# Neural-network predictions for possibly hypothetical materials

formula & space group & method & volume per atom [Å³/atom] \\
\hline
Zn2AlPN4 & Pmn21 & ML-r2SCAN+rVV10 & 10.3 \\
Ca-Ag compound CaAg8 & I4/mmm, No. 139 & ML-r²SCAN & 18.7 \\
SnTaAs3O12 & R3c, No. 161 & ML-r²SCAN & 15.4 \\
YbGaO3 & R-3c & ML-HSE06 & 11.0 \\
LaLi16B15O32 & P1, No. 1 & ML-r2SCANh & 9.39 \\
Ba-Ag-Au-Zn compound BaAgAuZn & R3m, No. 160 & ML-r²SCAN & 26.0 \\
Na-Pt compound Na3Pt5 & I-4m2, No. 119 & ML-r2SCAN+rVV10 & 17.3 \\
Ba24PdNb15O64 (barium palladium niobium oxide) & R3m, No. 160 & ML-r²SCAN & 15.8 \\
Sc-Mg-Cu compound Sc4Mg3Cu2 & P-3m1, No. 164 & ML-r²SCAN & 20.4 \\
Zn2TaWO6 (zinc tantalum tungsten oxide) & R3, No. 146 & ML-r2SCAN+U & 11.4 \\
Y3GaSe2 (yttrium gallium selenide) & Immm, No. 71 & ML-r²SCAN & 24.7 \\
NaCdTe & P4/nmm & ML-r²SCAN & 29.4 \\
BaPtCuTe2 & Pnma & ML-HSE06+D3 & 24.5 \\
PdMg2Ga6 & P6/mmm & ML-r²SCAN & 17.5 \\
Bi2LaBr6F3 & R3c, No. 161 & ML-r²SCAN & 28.9 \\
Ir5Zn2MgLaCa3 & C2/m, No. 12 & ML-r²SCAN & 20.0 \\
Zr-Al-Cu compound Zr9Al2Cu6 & P-31m, No. 162 & ML-r²SCAN & 18.4 \\
Mn-Ga-Fe-Cu compound MnGa2Fe9Cu11 & Pm-3m, No. 221 & ML-r²SCAN & 12.1 \\
MgReN3 (magnesium rhenium nitride) & P2_1, No. 4 & ML-r²SCAN & 15.6 \\
MgMoRu4Ga2 & P4/mmm & ML-r²SCAN & 14.0 \\
Sc2AuAl6 & P-3m1 & ML-r²SCAN & 17.8 \\
NiTa3YB6C2 & Amm2, No. 38 & ML-r²SCAN & 10.12 \\
AgGeS2 & Pmn2_1, No. 31 & ML-r²SCAN & 21.9 \\
Cu-In-Ga compound Cu14InGa & P4/mmm, No. 123 & ML-r²SCAN & 12.3 \\
Ba-In-Ag-Ga compound BaIn2Ag2Ga2 & R-3m, No. 166 & ML-r²SCAN & 24.6 \\
Zr3BC & Cmcm, No. 63 & ML-PBEsol & 15.2 \\
Si28BC3 & I-43m, No. 217 & ML-r²SCAN & 17.5 \\
Au7W5O16 (gold tungsten oxide) & P1, No. 1 & ML-r2SCAN+U & 14.3 \\
GaHf3N2 (gallium hafnium nitride) & P6_3/mmc, No. 194 & ML-r2SCAN+rVV10 & 14.0 \\
(P3V5H5Cl4)(P2Pd2VCl4) & P-1 & ML-r2SCAN+rVV10 & 17.8 \\
AuPd3InSc3Mg3 & P3m1, No. 156 & ML-r²SCAN & 18.9 \\
Tl7Ag36Te22 & Fm-3m & ML-r2SCAN+rVV10 & 24.8 \\